These calculated values have been blurred a little, so none is exact

We ran approximate HSE06 on a complex of Mg on the Zr site and Nb on the Zr site in monoclinic ZrO2 (P21/c) and found that its neutral-state association energy is 2.36 eV. We ran approximate HSE06 on Ga replacing a Si atom paired with a vacant Si site in 4H-SiC (P63mc) (remark: Ga_Si–v_Si(0) can rearrange into a lower defect; Ga_Si–v_Si can rearrange into a lower defect; v_Si can rearrange into a lower defect) and found that its binding energy for E_F pinned at the valence band's top is 0.71 eV. We ran approximate HSE06 on Si on the Al site paired with Ti replacing an Al atom in wurtzite AlN and found that its reaction energy gain for Si_Al(+1) + Ti_Al(-1) + e⁻ → Si_Al–Ti_Al(-1) is 0.76 eV. When O on the F sublattice directly beside a vacancy on the Ca sublattice in fluorite CaF2 is calculated with approximate HSE06 (remark: O_F–v_Ca(+1) can rearrange into a lower defect; the host may rearrange around O_F–v_Ca(+1); O_F–v_Ca can rearrange into a lower defect; the host may rearrange around O_F(+1); the host may rearrange around v_Ca(0)), the association energy for O_F(+1) + v_Ca(0) → O_F–v_Ca(+1) is 2.88 eV. We ran approximate HSE06 on a complex of a single Sr atom replacing Hf and the C_O substitutional defect at nearest-neighbour separation in HfO2 (Pca21) and found that its energy gain upon C_O(-1) + Sr_Hf(-2) → C_O–Sr_Hf(-3) is -0.7 eV. When N on O's site next to interstitial H in InGaZnO4 (P2/m) (an ordered alloy) is calculated with approximate HSE06, the Fermi-level-dependent binding energy at mid-gap is 0.55 eV. We ran approximate HSE06 on a single Zr atom replacing La paired with N occupying one O site at nearest-neighbour distance in hexagonal La2O3 (remark: a level of Zr_La(0) may be missing) and found that its binding energy in the neutral charge state is 3.26 eV. When the 1NN complex of H at an interstitial site with an interstitial H atom in rutile SnO2 is calculated with approximate HSE06, the pair binding energy for a Fermi level at the conduction band's bottom is -0.5 eV. When F at an O site beside Ca at an Y site in bixbyite Y2O3 is calculated with approximate HSE06, the stabilization energy of the pair in Ca_Y(0) + F_O(+1) → Ca_Y–F_O(+1) is 0.09 eV. We ran approximate HSE06 on the Mg_B-V_N pair in cubic BN (remark: v_N can rearrange into a lower defect) and found that its reaction energy gain for Mg_B(-1) + v_N(-1) → Mg_B–v_N(-2) is 2.11 eV. When B replacing a Ga atom paired with a missing As atom in zinc-blende GaAs is calculated with approximate HSE06 (remark: B_Ga–v_As can rearrange into a lower defect; v_As can rearrange into a lower defect), the pair binding energy (B_Ga(0) + v_As(+3) → B_Ga–v_As(+3)) is 0.2 eV. We ran approximate HSE06 on Ca on Ga's site next to In on Ga's site in β-Ga2O3 and found that its binding energy of the complex formed via Ca_Ga(+1) + In_Ga(0) → Ca_Ga–In_Ga(+1) is -0.04 eV. We ran approximate HSE06 on one F atom in place of a host Te atom and the Cd monovacancy side by side in zinc-blende CdTe (F-43m) and found that its reaction energy gain for F_Te(+1) + v_Cd(-2) → F_Te–v_Cd(-1) is 1.56 eV. We ran approximate HSE06 on the first-neighbour pair formed by a single O vacancy and substitutional Y on the Ti site in anatase TiO2 (I41/amd) and found that its binding energy of the +2 complex is -0.04 eV. We ran approximate HSE06 on substitutional antimony on the germanium sublattice beside aluminum in place of one germanium atom in rutile GeO2 and found that its binding energy (positive if they attract) (Al_Ge(-1) + Sb_Ge(+1) → Al_Ge–Sb_Ge(0)) is 0.23 eV. When a nearest-neighbor pair of Ti at a Hf site and F substituting for O in HfZrO4 (Pc) (an ordered alloy) is calculated with approximate HSE06, the energy gain upon F_O(+1) + Ti_Hf(-2) → F_O–Ti_Hf(-1) is 0.89 eV. We ran approximate HSE06 on a single B atom replacing Ge immediately neighbouring N at a site normally held by Ge in diamond-cubic Ge and found that its binding energy (positive if they attract) (Fermi level at the valence band's top) is -0.35 eV. We ran approximate HSE06 on the Si_In-F_i complex in bixbyite In2O3 (remark: Si_In–F_i(0) is lower with its parts further apart; Si_In–F_i can rearrange into a lower defect; F_i can rearrange into a lower defect) and found that its binding energy (Fermi level at the conduction band's bottom) is 0.55 eV. When S at a site normally held by P as a nearest neighbour of O on the P sublattice in zinc-blende InP (F-43m) is calculated with approximate HSE06 (remark: the host may rearrange around O_P–S_P(0)), the binding energy (positive if they attract) (O_P(0) + S_P(+1) + e⁻ → O_P–S_P(0)) is 0.68 eV. We ran approximate HSE06 on the nearest-neighbour pair of substitutional Si on the In site and a vacant In site in In0.5Ga0.5As, with In and Ga in alternate (001) planes (the real alloy is mostly random) (remark: v_In can rearrange into a lower defect) and found that its binding energy (positive if they attract) (Si_In(+1) + v_In(-2) + e⁻ → Si_In–v_In(-2)) is 1 eV. We ran approximate HSE06 on the first-neighbour pair formed by La occupying one Hf site and the O vacancy in HfSiO4 (I41/amd) and found that its energy gain upon La_Hf(-1) + v_O(0) → La_Hf–v_O(-1) is 0.7 eV. When a complex of an indium atom occupying a gallium site and substitutional lithium on the gallium sublattice in alpha-GaN is calculated with approximate HSE06, the energy lowering upon pairing, In_Ga(0) + Li_Ga(-1) → In_Ga–Li_Ga(-1) is -0.34 eV. When substitutional Mg on the Si site immediately neighbouring an extra K atom between lattice sites in low quartz (SiO2) is calculated with approximate HSE06 (remark: the host may rearrange around Mg_Si–K_i(+1); Mg_Si–K_i(+1) may not be converged; the host may rearrange around Mg_Si(+1); a lower state of Mg_Si(+1) may be missing), the complex binding energy with E_F at the valence band's top is 0.81 eV. When the C_i defect and substitutional Mg on the C site side by side in diamond is calculated with approximate HSE06 (remark: Mg_C–C_i(+2) has rearranged away from the named sites), the pair binding energy at total charge +2 is 7.74 eV.